PtNaGe [Pnma] | ML-r2SCAN meta-GGA | density 8.83 g/cm³